# Machine-learning estimates (not first-principles results)

According to ML-DFT-r2SCAN, triclinic B1 Be1 K1 O3 in P-1 has an electron polaron mass of 1.09 m_e.
According to ML-DFT-r2SCAN, tetragonal B2 Ga1 Ru5 Sc2 in P4/mbm has an interband ε2 (0.75 eV) of 54.